Machine-learning estimates, not calculations

ML-r2SCAN+rVV10 gives cubic TiRu(100) on a bcc Nb(110) substrate an interfacial work of separation of 4.9 J/m^2.
ML-r2SCAN+rVV10 predicts that rhombohedral BaTiF6(10-10) on a rhombohedral MgCN2(11-20) substrate has an interfacial work of separation of 0.5 J/m^2.
ML-r2SCAN+rVV10 predicts that orthorhombic MgTi2O5(001) on a cubic Ag2O(100) substrate has an interfacial work of separation of 1.6 J/m^2.
ML-r2SCAN+rVV10 gives CsCl-type HoHg(111) on a rhombohedral ZnTiO3(0001) substrate (remark: this method failed a lab check: work of separation) an interfacial work of separation of 2.9 J/m^2.
ML-r2SCAN+rVV10 predicts that Ga(010) on CaF2(110) (remark: this method failed a lab check: a work of adhesion's change between two substrates) has an interfacial work of separation of 0.4 J/m^2.
ML-r2SCAN+rVV10 predicts that B2 VTc(100) on a tetragonal InBi(001) substrate has an interfacial work of separation of 2.7 J/m^2.
ML-r2SCAN+rVV10 gives Pa-3 MgTe2(100) on R3m GeTe(11-20) an interfacial work of separation of 0.3 J/m^2.
ML-r2SCAN+rVV10 predicts that Im-3m Nb(111) on Cmcm CrB(111) has an interfacial work of separation of 4.5 J/m^2.
ML-r2SCAN+rVV10 predicts that Nb(110) on N-terminated Ta2N(11−21) (remark: this method has passed no lab check, and failed one on pairs that react) has an interfacial work of separation of 3.8 J/m^2.
ML-r2SCAN+rVV10 predicts that Pmmn TaNi3(010) on P-3m1 PdTe2(0001) has an interfacial work of separation of 2.7 J/m^2.
ML-r2SCAN+rVV10 predicts that α-Pt2Si(100) on an orthorhombic RuGa2(111) substrate (remark: this method failed a lab check: work of separation) has an interfacial work of separation of 2.9 J/m^2.
ML-r2SCAN+rVV10 gives rutile IrO2(110) on a triclinic In4Sn3O12(01-1) substrate (remark: this method failed a lab check: work of separation) an interfacial work of separation of 2.1 J/m^2.
ML-r2SCAN+rVV10 predicts that cubic LuRh2(110) on a rhombohedral Ga2O3(01-12) substrate (remark: this method failed a lab check: work of separation) has an interfacial work of separation of 2.6 J/m^2.
ML-r2SCAN+rVV10 gives B2 TbMg(100) on an antifluorite Rh2P(110) substrate an interfacial work of separation of 3.7 J/m^2.
ML-r2SCAN+rVV10 predicts that fcc Cu(110) on a hexagonal Co(10-10) substrate has an interfacial work of separation of 3.2 J/m^2.
ML-r2SCAN+rVV10 gives orthorhombic ZrGeTe4(010) on a tetragonal InGaP2(100) [zincblende (110)] substrate an interfacial work of separation of 0.4 J/m^2.